Estimates for ideal, clean interfaces

## Zr (0001) on Ba3V2O8 (0001)
estimated r2SCAN+rVV10 results
remark: this method failed a lab check: work of separation
ideal work of separation: 1.3 J m-2

## NdCd (100) on IrSi (011)
estimated r2SCAN+rVV10 results
ideal work of separation: 3.4 J m-2

## Ca3WO6 (010) on Cu2ZnGeSe4 (001)
estimated r2SCAN+rVV10 results
ideal work of separation: 0.8 J m-2

## I4/mmm TiGa3(001) on I4/mcm Cr5B3(001)
estimated r2SCAN+rVV10 results
ideal work of separation: 5.6 J m-2

## TaB (001) on La2O2Te (101)
estimated r2SCAN+rVV10 results
remark: this method failed a lab check: work of separation
ideal work of separation: 1.4 J m-2

## I-42d CuInSe2(110) on Fm-3m NaBr(110)
estimated r2SCAN+rVV10 results
ideal work of separation: 0.6 J m-2

## Sr (001)/MoC (10−11)
estimated r2SCAN+rVV10 results
remark: this method has passed no lab check, and failed one on pairs that react
ideal work of separation: 1.8 J m-2

## CuZn (110)/CaWO4 (001)
estimated r2SCAN+rVV10 results
remark: this method failed a lab check: a work of adhesion's change between two substrates
ideal work of separation: 0.4 J m-2

## Cmcm ScGe(001) on R-3m PtTe(0001)
estimated r2SCAN+rVV10 results
ideal work of separation: 1.1 J m-2

## R-3m Bi3Se4(0001) on R-3c Ti2O3(0001)
estimated r2SCAN+rVV10 results
ideal work of separation: 1.5 J m-2

## FeNi (001) on AlB2 (0001)
estimated r2SCAN+rVV10 results
ideal work of separation: 4.4 J m-2

## K (111) on VIr3 (100)
estimated r2SCAN+rVV10 results
ideal work of separation: 1.5 J m-2

## Im-3m Mo(110) on Fd-3m LuIr2(110)
estimated r2SCAN+rVV10 results
ideal work of separation: 4.8 J m-2

## hexagonal Co (10-11) on In (101)
estimated r2SCAN+rVV10 results
ideal work of separation: 2.4 J m-2

## PdCu3 (110) on Gd2BiO2 (101)
estimated r2SCAN+rVV10 results
ideal work of separation: 1.8 J m-2

## Sc5Si3 (10-10) on Fe3Al2Si4 (010)
estimated r2SCAN+rVV10 results
ideal work of separation: 3.2 J m-2

## CoAl (110) on MoB2 (10-11)
estimated r2SCAN+rVV10 results
ideal work of separation: 4.6 J m-2

## Fm-3m NbN(100) on Pm-3m ErMg(100)
estimated r2SCAN+rVV10 results
ideal work of separation: 2.4 J m-2

## Cmcm ScGe2(021) on Ibam V6Si5(011)
estimated r2SCAN+rVV10 results
ideal work of separation: 2.6 J m-2

## YAg (110) on Fe3O4 (110)
estimated r2SCAN+rVV10 results
ideal work of separation: 2.4 J m-2

## Mo2C (111) on t-HfO2 (001)
estimated r2SCAN+rVV10 results
remark: this method failed a lab check: work of separation
ideal work of separation: 1.9 J m-2

## YB6 (111) on Ge2ON2 (100)
estimated r2SCAN+rVV10 results
remark: this method failed a lab check: work of separation
ideal work of separation: 2.6 J m-2

## Co2MnSi (111) on Ta2Ni (211)
estimated r2SCAN+rVV10 results
ideal work of separation: 5.1 J m-2

## LaOF (101) on NaCl (110)
estimated r2SCAN+rVV10 results
ideal work of separation: 0.5 J m-2